Estimated by a model fitted to DFT

Task: estimate the ML-r2SCAN+rVV10 result for the Ca₄As₂O(101)/GeS(100) interface.
Answer: work of separation 0.86 J/m²

Task: estimate the ML-r2SCAN+rVV10 result for the PdGe(101)/GeS(100) interface (remark: this method failed a lab check: work of separation).
Answer: work of separation 1 J/m²

Task: estimate the ML-r2SCAN+rVV10 result for the DyH₂(111)/ScB₂(0001) interface.
Answer: work of separation 3.18 J/m²

Task: estimate the ML-r2SCAN+rVV10 result for the IrGe(001)/wurtzite CuI(101̄0) interface (remark: this method failed a lab check: work of separation).
Answer: work of separation 0.97 J/m²

Task: estimate the ML-r2SCAN+rVV10 result for the β-W(110)/VFeSb(110) interface (remark: this method failed a lab check: work of separation).
Answer: work of separation 4.17 J/m²

Q: What does ML-r2SCAN+rVV10 give for the LaRh(010)/Rb₂O(111) interface (remark: this method failed a lab check: work of separation)?
A: The work of separation is 0.67 J/m².

Q: What does ML-r2SCAN+rVV10 give for the TiO(201̄)/CuAlTe₂(001) interface (remark: this method failed a lab check: work of separation)?
A: The work of separation is 1.21 J/m².

Q: What does ML-r2SCAN+rVV10 give for the AgIn₅Se₈(001)/CaSe(100) interface?
A: The work of separation is 0.57 J/m².

Task: estimate the ML-r2SCAN+rVV10 result for the Ta₂GaC(0001)/SrPd₂(111) interface.
Answer: work of separation 2.79 J/m²

Task: estimate the ML-r2SCAN+rVV10 result for Pm-3m YPt3(100) on I4/mcm Hf2Si(101).
Answer: work of separation 5.01 J/m²

Task: estimate the ML-r2SCAN+rVV10 result for RuAl(110) on NbN(110) (rock salt structure) (remark: this method has passed no lab check, and failed one on pairs that react).
Answer: work of separation 3.83 J/m²

Q: What does ML-r2SCAN+rVV10 give for the Ni₂Ge(100)/hexagonal NbN(101̄1) interface?
A: The work of separation is 3.74 J/m².

Q: What does ML-r2SCAN+rVV10 give for I4/mmm VNi3(001) on C2/m ZnV2O6(10-1) (remark: this method failed a lab check: work of separation)?
A: The work of separation is 2.75 J/m².

Q: What does ML-r2SCAN+rVV10 give for the YbHg(111)/WSe₂(0001) interface (remark: this method failed a lab check: work of separation)?
A: The work of separation is 0.97 J/m².

Q: What does ML-r2SCAN+rVV10 give for Pm-3n Nb3Te(100) on Pm-3m YPt3(100)?
A: The work of separation is 4.85 J/m².

Q: What does ML-r2SCAN+rVV10 give for the LaMg₃(110)/TiO₂(110) [P4₂/mnm] interface (remark: this method failed a lab check: work of separation)?
A: The work of separation is 2.09 J/m².

Q: What does ML-r2SCAN+rVV10 give for the TaC(100)/Li₂AgSb(110) interface (remark: this method failed a lab check: work of separation)?
A: The work of separation is 1.16 J/m².

Task: estimate the ML-r2SCAN+rVV10 result for Al(111)/HfSiO₄(101) (remark: this method failed a lab check: a work of adhesion's change between two substrates).
Answer: work of separation 1.24 J/m²

Task: estimate the ML-r2SCAN+rVV10 result for P4/mcc TaTe4(110) on Pnma Ca3AsN(100) (remark: this method failed a lab check: work of separation).
Answer: work of separation 0.94 J/m²

Q: What does ML-r2SCAN+rVV10 give for CuPd(110) on Nb2O5(100) (B-type pentoxide structure) (remark: this method failed a lab check: a work of adhesion's change between two substrates)?
A: The work of separation is 1.08 J/m².

Task: estimate the ML-r2SCAN+rVV10 result for R-3 ZnTiO3(0001) on R-3c IrF3(0001).
Answer: work of separation 2.33 J/m²

Q: What does ML-r2SCAN+rVV10 give for the YMg(100)/TlBiS₂(011̄2) interface (remark: this method failed a lab check: work of separation)?
A: The work of separation is 3.12 J/m².

Task: estimate the ML-r2SCAN+rVV10 result for the KO(110)/AlAs(110) interface.
Answer: work of separation 0.86 J/m²

Q: What does ML-r2SCAN+rVV10 give for the Zr₃AlN(001)/CaZrO₃(100) interface (remark: this method failed a lab check: work of separation)?
A: The work of separation is 2.01 J/m².

Task: estimate the ML-r2SCAN+rVV10 result for Fm-3m Pt(110) on Fm-3m TaN(100).
Answer: work of separation 3.83 J/m²

Task: estimate the ML-r2SCAN+rVV10 result for the Ta(110)/FeCo(110) interface.
Answer: work of separation 5.17 J/m²

Q: What does ML-r2SCAN+rVV10 give for the Rh(111)/TaRu(111) interface?
A: The work of separation is 5.08 J/m².

Q: What does ML-r2SCAN+rVV10 give for Li(110)/LaPO₄(001) (remark: this method failed a lab check: a work of adhesion's change between two substrates)?
A: The work of separation is 1.1 J/m².

Q: What does ML-r2SCAN+rVV10 give for P6322 Ni3N(11-21) on P-31m Ta2N(10-10)?
A: The work of separation is 4.11 J/m².

Q: What does ML-r2SCAN+rVV10 give for I4/mcm CuAl2(110) on Fm-3m TiN(100)?
A: The work of separation is 1.35 J/m².

Q: What does ML-r2SCAN+rVV10 give for the NiAl(110)/BaCu₄S₃(010) interface (remark: this method failed a lab check: work of separation)?
A: The work of separation is 0.64 J/m².

Q: What does ML-r2SCAN+rVV10 give for the PbS(110)/NaCl(100) interface?
A: The work of separation is 0.29 J/m².